ML estimates for real and hypothetical materials.

When P2/c MgWO4(010) on P42/mnm SnO2(101), fit 3 is calculated with ML-r2SCAN+rVV10 with HSE06 band edges, the valence offset (film less substrate) is -0.3 eV.
When the hexagonal MgTe(11-20)/tetragonal TlAlF4(001) heterojunction is calculated with ML-r2SCAN+rVV10 with HSE06 band edges, the valence offset (film less substrate) is 1.4 eV.
We ran ML-r2SCAN+rVV10 with HSE06 band edges on the tetragonal HfO2(100)/trigonal HfS2(0001) heterojunction and found that its valence offset (film less substrate) is 0.1 eV.
We ran ML-r2SCAN+rVV10 with HSE06 band edges on Fd-3m Y2Ti2O7(110) on Pnma LaGaO3(001) and found that its valence offset (film less substrate) is -0.1 eV.
We ran ML-r2SCAN+rVV10 with HSE06 band edges on R-3c TeO3(01-12) on I4/mcm SrS2(100) and found that its valence offset (film less substrate) is -2.9 eV.
We ran ML-r2SCAN+rVV10 with HSE06 band edges on the tetragonal BaHI(001)/cubic AlSb(111)B heterojunction and found that its valence offset (film less substrate) is -1.5 eV.
We ran ML-r2SCAN+rVV10 with HSE06 band edges on the trigonal HfS2(0001)/rhombohedral MgPSe3(0001) heterojunction and found that its valence offset (film less substrate) is -0.2 eV.
When C2/c BiVO4(010) on Pca21 ZrO2(100) is calculated with ML-r2SCAN+rVV10 with HSE06 band edges, the valence offset (film less substrate) is 0.7 eV.
When P63mc InN(0001)A on P4mm BaTiO3(100) is calculated with ML-r2SCAN+rVV10 with HSE06 band edges, the valence offset (film less substrate) is 1.1 eV.
When the monoclinic SrBiO3(10-1)/tetragonal CaO2(001) heterojunction is calculated with ML-r2SCAN+rVV10 with HSE06 band edges, the valence offset (film less substrate) is 1.4 eV.
We ran ML-r2SCAN+rVV10 with HSE06 band edges on the rhombohedral MgB9N(10-11)/cubic BeSe(110) heterojunction and found that its valence offset (film less substrate) is 0.7 eV.
We ran ML-r2SCAN+rVV10 with HSE06 band edges on the cubic MgO(100)/hexagonal ZnS(10-10) [4H polytype] heterojunction and found that its valence offset (film less substrate) is -0.7 eV.